CrCo₃S₆ [R3̄] by ML-r2SCAN (remark: without LO-TO splitting) → highest zone-center phonon frequency 389 cm⁻¹
LiCoV4O8 [R-3m] by ML-r2SCAN (remark: without LO-TO splitting) → highest zone-center phonon frequency 674 cm⁻¹
In₃Be₆Li₂KTe₁₂ [P1̄] by ML-r²SCAN+rVV10 (remark: without LO-TO splitting) → highest zone-center phonon frequency 563 cm⁻¹
GdK₂F₅ [Pnma] by ML-r²SCAN+U (remark: without LO-TO splitting) → highest zone-center phonon frequency 443 cm⁻¹
CrFr₃F₆ [Fm3̄m] by ML-r²SCAN+U (remark: without LO-TO splitting) → highest zone-center phonon frequency 544 cm⁻¹
ReCuF₆ [R3̄] by ML-r²SCAN+U (remark: without LO-TO splitting) → highest zone-center phonon frequency 616 cm⁻¹
CrTlLa₂O₆ [C2/m] by ML-r²SCAN+U (remark: without LO-TO splitting) → highest zone-center phonon frequency 623 cm⁻¹
SnCuS₃ [P2₁/m] by ML-r²SCAN+rVV10 (remark: without LO-TO splitting) → highest zone-center phonon frequency 366 cm⁻¹
MgKAsO₄ [R3̄] by ML-r²SCAN+U (remark: without LO-TO splitting) → highest zone-center phonon frequency 897 cm⁻¹
CuAg₃S₂ [R3̄m] by ML-r²SCAN+rVV10 (remark: without LO-TO splitting) → highest zone-center phonon frequency 415 cm⁻¹
Li₂SnNp₆O₁₈ [R3̄] by ML-r2SCAN (remark: without LO-TO splitting) → highest zone-center phonon frequency 728 cm⁻¹
SnLa₂CoO₆ [R3] by ML-r²SCAN+U (remark: without LO-TO splitting) → highest zone-center phonon frequency 639 cm⁻¹
LiMnAlO4 [Imma] by ML-r²SCAN+U (remark: without LO-TO splitting) → highest zone-center phonon frequency 750 cm⁻¹
ordered K₀.₅Rb₁.₅S [C2/m] by ML-r2SCAN (remark: without LO-TO splitting) → highest zone-center phonon frequency 198 cm⁻¹
KSmZnSe3 [Cmcm] by ML-r²SCAN+rVV10 (remark: without LO-TO splitting) → highest zone-center phonon frequency 229 cm⁻¹
Rh₃Zn₁₂Y₂Nd [I4̄m2] by ML-r2SCAN (remark: without LO-TO splitting) → highest zone-center phonon frequency 252 cm⁻¹
NbScSr₂O₆ [P1] by ML-r2SCAN (remark: without LO-TO splitting) → highest zone-center phonon frequency 821 cm⁻¹
Ca2MnTiO6 [I4/m] by ML-r2SCAN (remark: without LO-TO splitting) → highest zone-center phonon frequency 817 cm⁻¹
PbRa₂B₆O₁₂ [P1̄] by ML-r2SCAN (remark: without LO-TO splitting) → highest zone-center phonon frequency 1557 cm⁻¹
AuLiO₂ [P2₁/c] by ML-r2SCAN (remark: without LO-TO splitting) → highest zone-center phonon frequency 618 cm⁻¹
Sn₂ZnSrRb₅GeBr₉ [Cc] by ML-r²SCAN+rVV10 (remark: without LO-TO splitting) → highest zone-center phonon frequency 229 cm⁻¹
MgMnP4O12 [C2/c] by ML-r²SCAN+U (remark: without LO-TO splitting) → highest zone-center phonon frequency 1331 cm⁻¹
Bi₂BaO₄ [C2/c] by ML-r2SCAN (remark: without LO-TO splitting) → highest zone-center phonon frequency 629 cm⁻¹
manganese(II) carbonate [Pnma] by ML-r2SCAN (remark: without LO-TO splitting) → highest zone-center phonon frequency 1524 cm⁻¹